These notes report only estimates from a machine-learned model of what the named methods would give, not calculations or measurements. Some random noise has been added.

We report the ML-predicted r2SCAN meta-GGA segregation energy for the RhSi/Si(100) interface with the Ru_i defect (remark: an idealized interface) as about -3.28 eV.
For the Cu(111)/HfSiO<sub>4</sub>(101) stack with 6.9e14 manganese atoms per square centimetre between the layers (remark: this method failed a lab check: a work of adhesion's change between two substrates), the ML-predicted r²SCAN+rVV10 relaxed film-substrate work of separation is 1.77 J m-2.
In this work, the separation energy per unit area (after relaxation, impurity kept on the side that minimizes the energy) for Cu(111) in contact with ZrN(110) across an interface containing a sheet density of 6.8e14 boron atoms per cm² (remark: not checked against measurements) at the ML-predicted r2SCAN meta-GGA level is about 2.9 J m-2.
This section concerns one tellurium atom in place of a host Si atom at the interface of TiSe on Si(100) (remark: an idealized interface), whose best-site segregation energy (interface minus semiconductor interior) in ML-predicted r2SCAN meta-GGA is -3.2 eV.
The ML-predicted HSE06 hybrid DFT binding energy E_b (isolated defects minus complex) for neutral defects for a substitutional Cr atom neighboring a substitutional Li atom in Si (elemental silicon) is about 2.0 eV.
Estimated impurity-modified work of separation for Ag(111) on Ti-ended Ti<sub>5</sub>Si<sub>3</sub>(10-11) with chromium at a coverage of 2/3 ML where the two meet (remark: not checked against measurements) (ML-predicted r2SCAN meta-GGA): about 2.4 J m-2.
